ferric selenide (Fe2Se3) [#167], Fe vacancy diffusion, ion charge: 3, path: the easiest / ML-r2SCAN+U on a learned potential's paths / Em: 0.95 eV
AuCsO2 [#63], Cs vacancy diffusion, ion charge: 2, path: the easiest / ML-HSE06 on a learned potential's paths / Em: 0.69 eV